Estimates for ideal, clean interfaces

{"compound": "orthorhombic LaGaO3 (001) deposited on cubic Ge (110)", "method": "estimated r2SCAN+rVV10", "interface separation energy [J/m²]": 1.5}
{"compound": "cubic Fe (110) deposited on tetragonal SnO2 (110)", "method": "estimated r2SCAN+rVV10", "remark": "this method failed a lab check: work of separation", "interface separation energy [J/m²]": 2.2}
{"compound": "cubic TiC (100) deposited on hexagonal YCuO2 (11-22)", "method": "estimated r2SCAN+rVV10", "remark": "this method failed a lab check: work of separation", "interface separation energy [J/m²]": 1.3}
{"compound": "CuAu(101) on SiO2(100) (rutile structure)", "method": "estimated r2SCAN+rVV10", "remark": "this method failed a lab check: a work of adhesion's change between two substrates", "work of interfacial separation per unit area [J/m²]": 0.4}
{"compound": "tetragonal HfH2 (112) deposited on trigonal Ta2C (0001)", "method": "estimated r2SCAN+rVV10", "interface separation energy [J/m²]": 2.9}
{"compound": "tetragonal Ta2B (101) deposited on delafossite PtCoO2 (0001)", "method": "estimated r2SCAN+rVV10", "interface separation energy [J/m²]": 6.5}
{"compound": "α-W (110) deposited on cubic ZnS (111)B", "method": "estimated r2SCAN+rVV10", "remark": "this method failed a lab check: work of separation", "interface separation energy [J/m²]": 2.1}
{"compound": "tetragonal CuAu (001) deposited on rhombohedral NaHoS2 (10-14)", "method": "estimated r2SCAN+rVV10", "remark": "this method failed a lab check: work of separation", "interface separation energy [J/m²]": 1.5}
{"compound": "Cr(110) on TiAl-ended Ti3AlC(001) (antiperovskite structure)", "method": "estimated r2SCAN+rVV10", "remark": "this method has passed no lab check, and failed one on pairs that react", "work of interfacial separation per unit area [J/m²]": 3.3}
{"compound": "hexagonal InN (0001)B deposited on zircon-type YVO4 (100)", "method": "estimated r2SCAN+rVV10", "interface separation energy [J/m²]": 1.4}
{"compound": "cubic RuAl (110) deposited on hexagonal Ru2B3 (10-10)", "method": "estimated r2SCAN+rVV10", "interface separation energy [J/m²]": 5}
{"compound": "monoclinic Pb2O3 (100) deposited on cubic CaF2 (110)", "method": "estimated r2SCAN+rVV10", "interface separation energy [J/m²]": 1}
{"compound": "tetragonal BaHI (001) deposited on C-type Ho2O3 (100)", "method": "estimated r2SCAN+rVV10", "interface separation energy [J/m²]": 0.4}
{"compound": "P4/mmm BaNb4O6(001) on Pa-3 RuSe2(100)", "method": "estimated r2SCAN+rVV10", "remark": "this method failed a lab check: work of separation", "interface separation energy [J/m²]": 1.1}
{"compound": "trigonal Ti6O (10-10) deposited on trigonal CaZn2P2 (0001)", "method": "estimated r2SCAN+rVV10", "remark": "this method failed a lab check: work of separation", "interface separation energy [J/m²]": 3}
{"compound": "Pnma GeS(001) on P2/c InTaO4(010)", "method": "estimated r2SCAN+rVV10", "interface separation energy [J/m²]": 0.5}
{"compound": "rhombohedral AlF3 (10-14) deposited on cubic C (110)", "method": "estimated r2SCAN+rVV10", "interface separation energy [J/m²]": 0.3}
{"compound": "Imma BaPbO3(001) on Cmce LaOS(201)", "method": "estimated r2SCAN+rVV10", "interface separation energy [J/m²]": 1.4}
{"compound": "bct In (001) deposited on trigonal SrZn2As2 (10-11)", "method": "estimated r2SCAN+rVV10", "remark": "this method failed a lab check: work of separation", "interface separation energy [J/m²]": 0.6}
{"compound": "orthorhombic BaI2 (101) deposited on tetragonal SrO2 (001)", "method": "estimated r2SCAN+rVV10", "interface separation energy [J/m²]": 0.3}
{"compound": "trigonal Ti2O (0001) deposited on cubic MgAl2O4 (111)", "method": "estimated r2SCAN+rVV10", "remark": "this method failed a lab check: work of separation", "interface separation energy [J/m²]": 3.7}
{"compound": "body-centered cubic Li (100) deposited on TiO2 (112) (I41/amd)", "method": "estimated r2SCAN+rVV10", "remark": "this method failed a lab check: work of separation", "interface separation energy [J/m²]": 1.5}
{"compound": "V(110) on LiYF4(112) (scheelite structure)", "method": "estimated r2SCAN+rVV10", "remark": "this method failed a lab check: a work of adhesion's change between two substrates", "work of interfacial separation per unit area [J/m²]": 0.8}
{"compound": "tetragonal CoPt (001) deposited on cubic ScSb (100)", "method": "estimated r2SCAN+rVV10", "interface separation energy [J/m²]": 2.8}
{"compound": "Fm-3m PtIn2(110) on Fm-3m Al(110)", "method": "estimated r2SCAN+rVV10", "interface separation energy [J/m²]": 1.8}
{"compound": "Ce (001)/rock salt-type TaN (110)", "method": "estimated r2SCAN+rVV10", "remark": "this method has passed no lab check, and failed one on pairs that react", "work of interfacial separation per unit area [J/m²]": 3.8}
{"compound": "Pmmn Cu3Al(001) on F-43m InAs(111)A", "method": "estimated r2SCAN+rVV10", "remark": "this method failed a lab check: work of separation", "interface separation energy [J/m²]": 1.4}
{"compound": "Os (0001)/CdF2 (110)", "method": "estimated r2SCAN+rVV10", "remark": "this method failed a lab check: a work of adhesion's change between two substrates", "work of interfacial separation per unit area [J/m²]": 1.3}
{"compound": "hexagonal Mg (0001) deposited on anti-ThCr2Si2-type Gd2BiO2 (001)", "method": "estimated r2SCAN+rVV10", "interface separation energy [J/m²]": 1.6}
{"compound": "tetragonal Hf3Si2 (100) deposited on orthorhombic GeSe (100)", "method": "estimated r2SCAN+rVV10", "remark": "this method failed a lab check: work of separation", "interface separation energy [J/m²]": 2.5}
{"compound": "hexagonal Zr5Si3 (10-10) deposited on rhombohedral Y2C (10-14)", "method": "estimated r2SCAN+rVV10", "interface separation energy [J/m²]": 2.2}
{"compound": "cubic PrH2 (111) deposited on cubic Ca (111)", "method": "estimated r2SCAN+rVV10", "interface separation energy [J/m²]": 1.2}